| Crystal | Method | Remark | Material density [g/cc] |
|---|---|---|---|
| amorphous Ti0.56La0.24P0.2O1.98 | ML-r2SCAN+rVV10 | a learned potential made the glass | 4.31 |
| amorphous Sb0.64P0.13Te0.23 | ML-r2SCAN+rVV10 | a learned potential made the glass | 5.85 |
| amorphous TiPOxNy (Ti:P = 66:34, O:N = 50:50) | ML-r2SCAN+rVV10 | a learned potential made the glass | 3.67 |
| amorphous In0.81Ga0.11Si0.08O1.54 | ML-r2SCAN+rVV10 | a learned potential made the glass | 6.39 |
| amorphous Zn54P46 oxide | ML-r2SCAN+rVV10 | a learned potential made the glass | 3.78 |
| amorphous Mo0.41Si0.1B0.49 | ML-r²SCAN | a learned potential made the glass | 7.38 |
| amorphous Ge0.16As0.06S0.78 | ML-r2SCAN+rVV10 | a learned potential made the glass | 2.47 |
| amorphous Al0.63B0.28Si0.09O1.545 | ML-r2SCAN+rVV10 | a learned potential made the glass | 2.75 |